Estimates, from a fitted model

Columns: ML-estimated static dielectric constant; ML-estimated volume per atom [Å³]; ML-estimated Young's modulus [gigapascals]; ML-estimated band gap [eV]; ML-estimated thermal conductivity k [W/(m K)]
Ag3Yb2I6Br3, 8, 34.3, 19, 2.4, 0.496
Nd3Cr3Te2Se2O17, 13, 13.98, 100, 2.8, 1.51
YYbO3, 19, 13.86, 190, 4.5, 4.39
Y5O4(GeO3)2Cl3 (C2/m), 10, 15.42, 120, 5.3, 3.21
Ba5Nb2Ta2O14.4S0.6, 35, 14.69, 170, 3.2, 1.57
MnLa2O4, 24, 14.50, 140, 3.1, 2.63
AlTlS2, 25, 24.1, 41, 2.7, 1.05
Nd0.03Sm2.97FeO6, 17, 14.05, 160, 2.8, 2.93